## La4ScGaFe2O12 (R-3)
ML-DFT (r2SCAN) results
static εr: 34.6

## MgBeGeSnN₄ (Pc, monoclinic)
ML-DFT (r2SCAN) results
static εr: 9.9

## Y₅Mo₂O₁₂ (Pmn2₁, orthorhombic)
ML-r2SCAN+U and HSE06 results
static εr: 17.0

## Y2MgTi2GeO10 (P21)
ML-DFT (r2SCAN) results
static εr: 20.6

## PdSnF₆ (R3̄, rhombohedral)
ML-r2SCAN and HSE06 results
static εr: 4.97

## AlInGaBiS₆ (P1̄, triclinic)
ML-r2SCAN+rVV10 and PBEsol results
static εr: 17.3

## Na₂BeGeO₄ (P2₁/c, monoclinic)
ML-DFT (r2SCAN) results
static εr: 6.7

## CaAg₂SiS₄ (P2₁2₁2₁, orthorhombic)
ML-DFT (r2SCAN) results
static εr: 12.4

## K3VO4 (I-42m)
ML-hybrid DFT (HSE06) results
static εr: 6.14

## K₄Ru₂OF₁₀ (I4/mmm, tetragonal)
ML-r2SCAN and r2SCAN+rVV10 results
static εr: 7.0

## AgAl₅Te₈ (C2, monoclinic)
ML-r2SCAN and r2SCAN+rVV10 results
static εr: 9.7

## SrCa₂Cd₃B₄O₁₂ (P1̄, triclinic)
ML-DFT (r2SCAN) results
static εr: 10.6

## PrIO₅ (C2/c, monoclinic)
ML-hybrid DFT (HSE06) results
static εr: 13.0

## Sr₂ZnMoO₆ (P1, triclinic)
ML-DFT (r2SCAN) results
static εr: 29.2

## Y7GaAs8 (F-43m)
ML-r2SCAN+rVV10 results
static εr: 21.4

## Zn2Ti3O8 (Pmn21)
ML-DFT (r2SCAN) results
static εr: 46.4

## VO2F (P-6m2)
ML-DFT (r2SCAN) results
static εr: 20.1

## Cs₂SeF₆ (P3̄m1, trigonal)
ML-DFT (r2SCAN) results
static εr: 7.9

## ordered Cd₀.₇₅Hg₀.₂₅S (P4̄3m, cubic)
ML-DFT (r2SCAN) results
static εr: 11.6

## Lu₂Si₂S₇ (Fd3̄m, cubic)
ML-r2SCAN0 results
static εr: 15.7

## RbNaTlGaF₆ (F4̄3m, cubic)
ML-DFT (r2SCAN) results
static εr: 12.0

## GaBSb₂ (P1, triclinic)
ML-DFT (r2SCAN) results
static εr: 15.8

## Ca₂CrO₅ (P1̄, triclinic)
ML-DFT (r2SCAN) results
static εr: 9.7

## Ba8Fe7GaSi4O28 (P2)
ML-r2SCAN+U and HSE06 results
static εr: 12.8

## Nb₃Cr₂In₂NO₁₅ (Cc, monoclinic)
ML-DFT (r2SCAN) results
static εr: 25.2

## cesium orthotitanate (P2₁/c, monoclinic)
ML-PBE0 results
static εr: 10.2

## TlSrI₃ (Pnma, orthorhombic)
ML-r2SCAN and r2SCAN+rVV10 results
static εr: 10.2

## Sc₂VF₆ (P1̄, triclinic)
ML-r2SCAN+U and HSE06 results
static εr: 7.1

## LiZnPSe4 (I-4)
ML-DFT (r2SCAN) results
static εr: 8.2

## Ca₂ScNbO₆ (P3m1, trigonal)
ML-r2SCAN+U and HSE06 results
static εr: 33.1

## La₂I₅ (P2₁/m, monoclinic)
ML-r2SCAN+rVV10 and PBEsol results
static εr: 11.7

## Cs₄CdP₂ (P3, trigonal)
ML-r2SCAN and r2SCAN+rVV10 results
static εr: 10.0